Estimates from a network trained on simulations for known or invented materials.

formula; theory; energy per unit area to separate the interface into unrelaxed slabs [J m⁻²]
1L α-In2Se3 (octahedral In down)/Sn(100) interface; ML-r²SCAN+rVV10; 0.46